Machine-learning estimates, not calculations

According to ML-estimated r2SCAN+rVV10, P63/mmc Hf (10-11)/P-3m1 PtSe2 (0001) has a work of separation of 2.39 J/m². According to ML-estimated r2SCAN+rVV10, Pm-3m NdHg (111)/Fm-3m Na2S (111) (remark: this method failed a lab check: work of separation) has a work of separation of 0.7 J/m². According to ML-estimated r2SCAN+rVV10, Pm-3m CsPbF3 (110)/I-42d CuInSe2 (110) has a work of separation of 0.56 J/m². At the ML-estimated r2SCAN+rVV10 level, Fm-3m Rh2P (111)/P63/mmc Zr2InN (10-10) shows a work of separation of 2.24 J/m². According to ML-estimated r2SCAN+rVV10, P4/mmm CoPt(001) on P6/mmm BaAg5(10-10) has a work of separation of 2.66 J/m². According to ML-estimated r2SCAN+rVV10, Ag (111) in contact with CaWO4 (001) (remark: this method failed a lab check: a work of adhesion's change between two substrates) has a work of separation of 0.47 J/m². At the ML-estimated r2SCAN+rVV10 level, P63/mmc Be (10-10)/Fd-3m TiW (100) [bcc (100)] shows a work of separation of 4.01 J/m². According to ML-estimated r2SCAN+rVV10, Fm-3m NiSi2 (111)/Fm-3m LiF (100) (remark: this method failed a lab check: work of separation) has a work of separation of 0.26 J/m². At the ML-estimated r2SCAN+rVV10 level, R32 Ni3S2(01-12) on Pm-3m SmRh(110) shows a work of separation of 2.75 J/m². At the ML-estimated r2SCAN+rVV10 level, P42/nmc ZrO2 (001)/Pnma CaSnO3 (010) shows a work of separation of 1.84 J/m². According to ML-estimated r2SCAN+rVV10, Fm-3m HfN (100)/I4/mcm CoSn2 (100) has a work of separation of 1.64 J/m². According to ML-estimated r2SCAN+rVV10, Pnma NiSi (001)/P4/mmm K2PdCl4 (111) (remark: this method failed a lab check: work of separation) has a work of separation of 1.25 J/m². According to ML-estimated r2SCAN+rVV10, I4/mmm TiH2 (101)/Fd-3m NdMg2 (111) has a work of separation of 1.8 J/m². According to ML-estimated r2SCAN+rVV10, Pnma Pd3B (001)/Pm-3m YMg (100) has a work of separation of 3.53 J/m². At the ML-estimated r2SCAN+rVV10 level, Pm-3m YPd3 (100)/I-4 Zr3Te (100) shows a work of separation of 3.38 J/m². According to ML-estimated r2SCAN+rVV10, Fm-3m Au (111)/Im-3m Nb (110) has a work of separation of 3.76 J/m². At the ML-estimated r2SCAN+rVV10 level, C2/m Ni3Sn4(001) on P63/mcm Sc5Ge3(10-10) shows a work of separation of 2.51 J/m². According to ML-estimated r2SCAN+rVV10, Ti (0001) in contact with BaF2 (110) (remark: this method failed a lab check: a work of adhesion's change between two substrates) has a work of separation of 0.91 J/m². According to ML-estimated r2SCAN+rVV10, Fm-3m PbSe (110)/Fm-3m CsF (100) has a work of separation of 0.27 J/m². At the ML-estimated r2SCAN+rVV10 level, P-3m1 Sc2C (0001)/P6/mmm LaCu2 (0001) shows a work of separation of 2.99 J/m². At the ML-estimated r2SCAN+rVV10 level, Fd-3m LaRh2 (111)/Fm-3m ZrO2 (111) (remark: this method failed a lab check: work of separation) shows a work of separation of 1.57 J/m². At the ML-estimated r2SCAN+rVV10 level, Pnma BaI2 (101)/Cmc21 Y3GaO6 (110) shows a work of separation of 0.91 J/m². According to ML-estimated r2SCAN+rVV10, Fd-3m MgCu2(110) on P63/mmc NiAs(10-10) has a work of separation of 2.45 J/m². According to ML-estimated r2SCAN+rVV10, P63mc BeO(10-10) on I4/mcm TlInTe2(110) has a work of separation of 0.33 J/m². According to ML-estimated r2SCAN+rVV10, Pm-3m CoGa (110)/I4/mmm Y2BiO2 (001) has a work of separation of 2.76 J/m². At the ML-estimated r2SCAN+rVV10 level, P21/m TaSe3(10-1) on P63mc GaN(0001)A (remark: this method failed a lab check: work of separation) shows a work of separation of 0.84 J/m². At the ML-estimated r2SCAN+rVV10 level, P6/mmm MgB2 (10-11)/P63/mmc SrCuAs (10-12) (remark: this method failed a lab check: work of separation) shows a work of separation of 1.47 J/m². According to ML-estimated r2SCAN+rVV10, P-3m1 PtSe2(0001) on Pm-3m TbMg(100) has a work of separation of 2.77 J/m². According to ML-estimated r2SCAN+rVV10, Ag (111) in contact with β-silicon nitride-structured Si3N4 (0001) (remark: this method failed its lab check) has a work of separation of 1.01 J/m². At the ML-estimated r2SCAN+rVV10 level, Pm-3m Cu3Au (100)/Pbcn Rh2O3 (100) (remark: this method failed a lab check: work of separation) shows a work of separation of 2.61 J/m². At the ML-estimated r2SCAN+rVV10 level, P42/nmc ZrO2 (001)/P-1 HfZrO4 (001) [baddeleyite (001)] shows a work of separation of 3.55 J/m². According to ML-estimated r2SCAN+rVV10, Pm-3m PdCu3(100) on Pnma Cr3C(011) has a work of separation of 3.92 J/m².